These calculated values have been blurred a little, so none is exact

CdTe (space group F-43m), -3 state of Na on the Cd site paired with a Cd vacancy, zinc-blende
functional: approximate HSE06
remark: The guest and the vacancy have formal charges of one sign, so they may repel, and be kept together only by the definition; In r2SCAN a form with the empty site further from the guest, or the host further rearranged, lies up to 0.2 eV below the lowest compact form
migration barrier (in all three dimensions): 1.1 eV

HfZrO4 (space group Pc), vacancy of O next to a vacancy of Zr, an ordered alloy
functional: approximate HSE06
remark: v_O–v_Zr(-6) may not be converged; v_Zr can rearrange into a lower defect
binding energy with the Fermi level at the conduction band's bottom: -0.72 eV

HfO2, Ti_i in charge state +2, monoclinic
functional: approximate r2SCAN
remark: If the spin changes on the way, to 2 unpaired electrons, the barrier in r2SCAN could be as low as 2.66 eV; If the spin changes on the way, to 2 unpaired electrons, the barrier in HSE06 could be as low as 2.61 eV
migration barrier (along [1 0 1]): 2.63 eV

crystalline InGaZnO4, with Ga and Zn ordered in rows, Hf on In's site next to Li on Zn's site
functional: approximate HSE06
+2/+1 level below the conduction band minimum: 3.22 eV